formula  space group  functional  elastic constant (C12) [GPa]
CuNi₃  R3̄m, No. 166  ML-DFT (r2SCAN)  140
Ca2Ag4NiSn3  P-4m2  ML-DFT (r2SCAN)  46